# Output of a DFT surrogate for materials that may not exist (not first-principles results)

Zr$_2$NiAl$_3$ [R$\bar{3}$m]; ML-r2SCAN meta-GGA; direction-averaged coefficient of linear thermal expansion (CLTE) at room temperature 8.9 ×10⁻⁶ K⁻¹
C$_{24}$H$_{20}$BrNO$_3$ [P1], (122) slab, from the bulk band edges; ML-r2SCAN meta-GGA; ionization potential (IP) 5.55 eV
C$_{10}$H$_4$N$_2$S$_6$ [P$\bar{1}$]; ML-HSE06 hybrid DFT; ε$_∞$ 4.25
Gd$_3$Y$_3$Sc$_3$Si$_6$Pt$_{16}$ [P4mm]; ML-r2SCAN meta-GGA; elastic shear modulus 65 GPa
Pd$_5$ZnI [P4/mmm], neutral point defect $\mathrm{Va_{I}}$, in the iodine-rich limit; ML-r2SCAN meta-GGA; defect formation energy 1.70 eV
BaHf$_{0.75}$Zr$_{0.25}$O$_3$/SrHfO$_3$ heterostructure, pseudomorphic on LaInO$_3$(001); an ML model of a dielectric-dependent hybrid + spin-orbit coupling (remark: this method failed a lab check); band offset VBM(BaZr$_{0.25}$Hf$_{0.75}$O$_3$) − VBM(SrHfO$_3$) 0.07 eV
VSi$_{31}$O$_{64}$ [C2]; ML-r2SCAN meta-GGA; estimated band-gap energy 1.27 eV
P-4m2 AlInAs2(100) [zincblende (110)] on F-43m InSb(110); ML-r2SCAN+rVV10 with HSE06 band edges; band offset VBM(AlInAs$_2$) − VBM(InSb) -0.53 eV
PtPb$_4$ on top of N-terminated diamond(100); ML-r2SCAN with HSE06 band edges (remark: this method failed a lab check); E$_c$ − E$_F$ at the interface 3.31 eV
Ca$_{19}$MgGa$_{14}$Au$_{27}$ [I4/mmm]; ML-r2SCAN meta-GGA; bulk modulus K 69 GPa
ZrRh/a-SiO$_2$; ML-r2SCAN meta-GGA (remark: a learned potential made the glass); work per unit area to separate the interface without relaxation 2.14 J m⁻²
ZnAs$_2$(100) (P2$_1$/c)/LaCd(110) (Pm$\bar{3}$m) stack; ML-r2SCAN+rVV10 (remark: this method failed a lab check); work of separation per unit area 1.58 J m⁻²